{"formula": "Co4In3AuCa2", "sg": "P-4m2, No. 115", "xc": "ML-r2SCAN", "permittivity at 633 nm (ε2)": 17.3}
{"formula": "Ru2ThSi2", "sg": "Fddd, No. 70", "xc": "ML-r2SCAN", "permittivity at 633 nm (ε2)": 15.8}
{"formula": "WYSi", "sg": "P4/nmm, No. 129", "xc": "ML-r2SCAN", "permittivity at 633 nm (ε2)": 19.7}
{"formula": "Sc3Ta12FeRu16", "sg": "P4/mbm", "xc": "ML-r2SCAN", "permittivity at 633 nm (ε2)": 23.7}
{"formula": "CrIrCS", "sg": "P6_3mc, No. 186", "xc": "ML-r2SCAN", "permittivity at 633 nm (ε2)": 19.9}
{"formula": "Sr2MgZn5", "sg": "Cmcm", "xc": "ML-r2SCAN", "permittivity at 633 nm (ε2)": 12.8}
{"formula": "Gd6C3OS2", "sg": "C2/m, No. 12", "xc": "ML-r2SCAN", "permittivity at 633 nm (ε2)": 6.9}
{"formula": "Ca2Ti3SnAs4", "sg": "P-4m2", "xc": "ML-r2SCAN", "permittivity at 633 nm (ε2)": 12.7}
{"formula": "Pd14Al14Sc7Na", "sg": "P-1, No. 2", "xc": "ML-r2SCAN", "permittivity at 633 nm (ε2)": 16.6}
{"formula": "Al12ScY3Si4", "sg": "Imm2, No. 44", "xc": "ML-r2SCAN", "permittivity at 633 nm (ε2)": 29.6}
{"formula": "RuHg6Co2Tb6Na2", "sg": "Cmcm, No. 63", "xc": "ML-r2SCAN", "permittivity at 633 nm (ε2)": 19.7}
{"formula": "AlCoCa6Sr2", "sg": "Fm-3m, No. 225", "xc": "ML-r2SCAN", "permittivity at 633 nm (ε2)": 9.5}
{"formula": "NiPd2Zn4", "sg": "I4/mmm", "xc": "ML-r2SCAN", "permittivity at 633 nm (ε2)": 13.8}
{"formula": "AgAu6Nb", "sg": "P4/mmm, No. 123", "xc": "ML-r2SCAN", "permittivity at 633 nm (ε2)": 21.9}
{"formula": "CaSr2GeO", "sg": "P4/mmm, No. 123", "xc": "ML-r2SCAN", "permittivity at 633 nm (ε2)": 8.8}
{"formula": "YIrTe2", "sg": "P4/nmm", "xc": "ML-r2SCAN+rVV10", "permittivity at 633 nm (ε2)": 9.2}
{"formula": "BaNi8As4", "sg": "I4/m", "xc": "ML-r2SCAN", "permittivity at 633 nm (ε2)": 14.3}
{"formula": "Ca3Hg2", "sg": "P4/mbm", "xc": "ML-r2SCAN", "permittivity at 633 nm (ε2)": 8.3}
{"formula": "LaSiGe3", "sg": "I4mm", "xc": "ML-r2SCAN", "permittivity at 633 nm (ε2)": 27.8}
{"formula": "Ir3Pt5", "sg": "P1, No. 1", "xc": "ML-r2SCAN", "permittivity at 633 nm (ε2)": 29.8}
{"formula": "Ag4Zn4Ca3Ba3Sb8", "sg": "Immm, No. 71", "xc": "ML-r2SCAN+rVV10", "permittivity at 633 nm (ε2)": 13.0}
{"formula": "Ga3Pt8Sr3", "sg": "P-4m2, No. 115", "xc": "ML-r2SCAN", "permittivity at 633 nm (ε2)": 20.8}
{"formula": "Mn2TaMg", "sg": "P4/mmm, No. 123", "xc": "ML-r2SCAN", "permittivity at 633 nm (ε2)": 21.7}
{"formula": "La2As3ZnSn4", "sg": "P-4m2, No. 115", "xc": "ML-r2SCAN", "permittivity at 633 nm (ε2)": 21.3}
{"formula": "Mg2Pt3Sb", "sg": "R-3m", "xc": "ML-r2SCAN", "permittivity at 633 nm (ε2)": 19.5}
{"formula": "Pb6Pd9Lu15S28", "sg": "C2/m, No. 12", "xc": "ML-r2SCAN", "permittivity at 633 nm (ε2)": 5.1}
{"formula": "ZrPtPdIn", "sg": "F-43m", "xc": "ML-r2SCAN", "permittivity at 633 nm (ε2)": 10.0}
{"formula": "AuAgInTi3", "sg": "P4/mmm, No. 123", "xc": "ML-r2SCAN", "permittivity at 633 nm (ε2)": 17.9}
{"formula": "InGaS", "sg": "P4/nmm", "xc": "ML-r2SCAN+rVV10", "permittivity at 633 nm (ε2)": 19.0}
{"formula": "SiNi3Ge4As12Pd7", "sg": "Cm, No. 8", "xc": "ML-r2SCAN", "permittivity at 633 nm (ε2)": 25.2}
{"formula": "Ti4IrS8", "sg": "R-3m, No. 166", "xc": "ML-r2SCAN", "permittivity at 633 nm (ε2)": 9.2}
{"formula": "GeBi4", "sg": "Ccce, No. 68", "xc": "ML-r2SCAN", "permittivity at 633 nm (ε2)": 27.7}